Values estimated by a neural network for possibly hypothetical materials (not simulated directly).

monoclinic (AsO2)MoOCl5 (Cm) | ML-HSE06 | predicted bandgap: 3.22 eV